Estimates, from a fitted model

# ML-estimated high-frequency relative permittivity; ML-estimated E_g [electron volts]
TaRb2F7: 1.99 7.22
In0.31Sn0.69O: 6.9 1.35
NiS1.05Se0.95: 12.1 0.26
Sc2ZnTe4: 9.3 0.59
Bi2ZnS4: 10.0 1.37
PbZr0.07Ti0.93O3: 5.8 3.69
V4SiS8: 11.3 0.47
R-3m Ca2Mg2Fe12O22: 5.2 1.93
Nd0.2Sr0.8CoO3: 6.8 0.69
Fm-3m K0.75Cs0.25Cl: 2.26 8.19
Zr0.32Ti0.68PbO3: 5.8 3.75
As2FeS4: 8.6 1.22
Ho3BrO4: 3.69 5.52
TaYCa2N4: 6.6 2.26
NbTiLi7Se3O17: 3.18 3.72
Li2Pr2Y2O7: 4.09 5.00